README: all listed values are machine-learned estimates of what the stated method would give and should not be cited as calculations or measurements. Some random noise has been added.

Density functional theory with ML-predicted r²SCAN puts the minimum segregation energy (interface minus semiconductor interior, at the most favourable site) for the hafnium digermanide/silicon(110) heterointerface hosting nitrogen occupying one Si site (remark: an idealized interface) at -2.8 eV.
For interstitial silver located at the SiGe(110)/scandium monosilicide (CrB type) boundary (remark: an idealized interface), we find the ML-predicted r²SCAN dopant segregation energy (positive if the dopant prefers the semiconductor interior to every interface site) to be -2.2 eV.
Turning to an interstitial scandium atom at an interface site in the Ti0.8B0.2O1.63N0.18/SiGe(100) stack (remark: an idealized interface; a learned potential made the glass), the ML-predicted r²SCAN segregation energy per atom (most stable interface position minus a position inside the semiconductor) amounts to -5.1 eV.
Question: For the YCu2/germanium(100) heterointerface hosting tellurium on a host lattice site (remark: an idealized interface), what is the interfacial segregation energy in ML-predicted r²SCAN? Answer: -3.1 eV.
Estimated segregation energy per dopant atom for interstitial iron located at the silicon(100)/SiO1.22N0.52 boundary (remark: an idealized interface; a learned potential made the glass) (ML-predicted r²SCAN): -0.4 eV.
In this work, the segregation energy for the aluminum/silicon(110) heterointerface hosting a single zinc interstitial (remark: an idealized interface) at the ML-predicted r²SCAN level is -2.90 eV.
For a system consisting of a substitutional boron atom at the junction of barium monogermanide and silicon(100) (remark: an idealized interface), the ML-predicted r²SCAN best-site segregation energy is -0.5 eV.
ML-predicted r²SCAN | a single hydrogen interstitial at the buried interface of dinickel boride-covered silicon(111) (remark: an idealized interface) | energy of segregation (dopant at the optimal interface site minus dopant in the semiconductor) | -1.4 eV
For the titanium aluminide/SiGe(110) interface with the Al_i defect (remark: an idealized interface), we find the ML-predicted r²SCAN interface segregation energy to be about -2.2 eV.
ML-predicted r²SCAN | the tin-on-Si substitution at the boundary between silicon(110) and a film of vanadium disilicide (CrSi2 type) (remark: an idealized interface) | segregation energy (dopant energy at the best interface site minus that inside the semiconductor) | about -0.10 eV
Going by ML-predicted r²SCAN, the interfacial dopant segregation energy for nitrogen at a site normally held by Si placed at the MgIn (relaxed from COD 1538230)-on-silicon(100) interface (remark: an idealized interface) should be -2.4 eV.
The entry for arsenic on the Si sublattice at the interface of silicon(110) with an overlayer of lutetium (hcp) (remark: an idealized interface) records the ML-predicted r²SCAN bulk-to-interface segregation energy as -1.6 eV.
In the case of the silver interstitial at the buried interface of terbium(III) oxide-covered silicon(100) (remark: an idealized interface; a learned potential made the glass), the segregation energy (minimum dopant energy over interface sites minus its energy within the semiconductor) from ML-predicted r²SCAN is -1.5 eV.
